Estimated by a model fitted to DFT

estimated r2SCAN+rVV10 run on hexagonal MnAs (10-10) covered by rhombohedral PdCoO2 (01-15) finished: work of separation W_sep = 1.9 J/m²
estimated r2SCAN+rVV10 run on hexagonal Co (0001) covered by cubic RuAl (110) finished: work of separation W_sep = 4.1 J/m²
estimated r2SCAN+rVV10 run on orthorhombic SiSe2 (010) covered by tetragonal In (101) (remark: this method failed a lab check: work of separation) finished: work of separation W_sep = 0.3 J/m²
estimated r2SCAN+rVV10 run on I-4 Zr3Te(110) on P63/mmc RhTe(10-10) finished: work of separation W_sep = 3.6 J/m²